Neural-network predictions for materials that may not exist (not calculations):

Calculations on amorphous Al0.62Si0.3Ba0.08O0.613N0.664 with ML-DFT-r2SCAN (remark: a learned potential made the glass) yield a dielectric constant κ (static) of 9.6.